Within ML-r²SCAN, Y2Si2P2O9 (P43212) (at 300 K) is found to have a lattice thermal conductivity κ$_{l}$ in the absence of isotopic disorder of 3.4 W/(m K).
Within ML-r²SCAN, Zr$_{2}$Pd$_{2}$SnGe (Pm) (T = 300 K) is found to have a lattice thermal conductivity κ$_{l}$ in the absence of isotopic disorder of 11.6 W/(m K).
MgFeAlO$_{4}$ (Imma) was studied in ML-r²SCAN, where its isotopically pure average lattice thermal conductivity at 300 K (r2SCAN, BTE) equals 26.3 W/(m K).
BaHgO$_{2}$ (R$\bar{3}$m) (T = 300 K) was studied in ML-r²SCAN, where its lattice thermal conductivity κ$_{l}$ in the absence of isotopic disorder equals 7.1 W/(m K).
BaSm2PdO5 (P4/mbm) (at 300 K) was studied in ML-r²SCAN, where its lattice thermal conductivity κ$_{l}$ in the absence of isotopic disorder equals 3.18 W/(m K).
Within ML-r2SCAN+rVV10, DyP (F$\bar{4}$3m) (T = 300 K) is found to have a lattice thermal conductivity κ$_{l}$ in the absence of isotopic disorder of 19.0 W/(m K).
Within ML-r²SCAN, Zn$_{8}$Pd$_{3}$PtO$_{16}$ (P6$_{3}$/mmc) is found to have an isotopically pure average lattice thermal conductivity at 300 K (r2SCAN, BTE) of 11.7 W/(m K).
CsPa$_{3}$O$_{8}$ (P2$_{1}$/c) was studied in ML-r²SCAN, where its isotopically pure average lattice thermal conductivity at 300 K (r2SCAN, BTE) equals 2.32 W/(m K).
Cs$_{3}$KHf$_{2}$O$_{6}$ (P2$_{1}$/m) (T = 300 K) was studied in ML-r²SCAN, where its lattice thermal conductivity κ$_{l}$ in the absence of isotopic disorder equals 0.97 W/(m K).
Sr$_{3}$Te$_{5}$Ru$_{3}$O$_{24}$ (P$\bar{1}$) (T = 300 K) was studied in ML-r²SCAN, where its lattice thermal conductivity κ$_{l}$ in the absence of isotopic disorder equals 3.3 W/(m K).
K$_{4}$Mn$_{2}$O$_{7}$ (C2/m) (T = 300 K) was studied in ML-r2SCAN+U, where its lattice thermal conductivity κ$_{l}$ in the absence of isotopic disorder equals 0.84 W/(m K).
Li2TaO3 (C2/m) was studied in ML-r²SCAN, where its isotopically pure average lattice thermal conductivity at 300 K (r2SCAN, BTE) equals 3.5 W/(m K).